Estimates, from a fitted model

For each compound: ML-estimated band gap [electron volts]; ML-estimated atomic volume [Å³]
Ag6ZnSe4: 0.8 21.4
MgTa0.8Nb1.2O5.85N0.1: 3.7 11.23
Cu0.59Ga0.5462Al0.0287Ge0.42S2: 2.4 19.94
BeZnSi2P4: 2.1 17.79
Cr0.1W0.9S2: 1.9 17.80
Ba2As1.2Sb0.8S5 (P2_1, #4): 1.9 27.5
CsLu7Se10.12Te0.88: 1.6 28.9
BiTeCl0.75Br0.25: 0.67 32.4
Li2ZnSiS4: 4.0 19.34
Sr2Sb6PbO15: 3.1 14.64
GeS0.62Se0.38: 1.4 21.3
V4FeSe8: 0.37 19.09
BaCuLaSe3: 2.1 27.2
Nb0.7Ta0.3BO4: 4.3 8.95
BaAgAsSe3: 1.8 27.4
Sr2BaTeO6: 4.1 15.46